Estimates for ideal, clean interfaces

Task: estimate the surrogate r²SCAN+rVV10 result for Bi(0001) (R-3m) with a MgAu(111) (Pm-3m) overlayer.
Answer: ideal work of separation 0.93 J/m^2

Task: estimate the surrogate r²SCAN+rVV10 result for La2GeI2(0001) (R-3m) with a ZnGeP2(110) (I-42d) overlayer.
Answer: ideal work of separation 0.22 J/m^2

Task: estimate the surrogate r²SCAN+rVV10 result for TiN(001)/matlockite-structured BiOCl(001) (remark: this method failed a lab check: a work of adhesion's change between two substrates).
Answer: ideal work of separation 0.64 J/m^2

Q: What does surrogate r²SCAN+rVV10 give for SiGe(110) (F-43m) with an YB6(110) (Pm-3m) overlayer (remark: this method failed a lab check: work of separation)?
A: The ideal work of separation is 2.79 J/m^2.

Task: estimate the surrogate r²SCAN+rVV10 result for Si3N4(0001) (P63/m) with an Ir2P(111) (Fm-3m) overlayer (remark: this method failed a lab check: work of separation).
Answer: ideal work of separation 2.99 J/m^2

Task: estimate the surrogate r²SCAN+rVV10 result for PtS2(0001) (P-3m1) with a RbDyO2(0001) (R-3m) overlayer.
Answer: ideal work of separation 0.45 J/m^2

Q: What does surrogate r²SCAN+rVV10 give for LuNbO4(110) (C2/c) with a Zr5Te4(110) (I4/m) overlayer (remark: this method failed a lab check: work of separation)?
A: The ideal work of separation is 0.84 J/m^2.

Q: What does surrogate r²SCAN+rVV10 give for TaB(111) (Cmcm) with a Nb2AlC(0001) (P63/mmc) overlayer?
A: The ideal work of separation is 5.45 J/m^2.

Q: What does surrogate r²SCAN+rVV10 give for AlF3(11-20) (R-3c) with an YSi2(10-10) (P6/mmm) overlayer (remark: this method failed a lab check: work of separation)?
A: The ideal work of separation is 0.48 J/m^2.

Q: What does surrogate r²SCAN+rVV10 give for Cs2PtCl6(100) (Fm-3m) with a V3Sn(110) (Pm-3n) overlayer (remark: this method failed a lab check: work of separation)?
A: The ideal work of separation is 1.49 J/m^2.

Task: estimate the surrogate r²SCAN+rVV10 result for Cmcm ZrSi2(001) on Cmcm HfGe2(010).
Answer: ideal work of separation 2.59 J/m^2

Q: What does surrogate r²SCAN+rVV10 give for Ni(111)/W-terminated CuAl2-structured W2B(001) (remark: this method has passed no lab check, and failed one on pairs that react)?
A: The ideal work of separation is 5.45 J/m^2.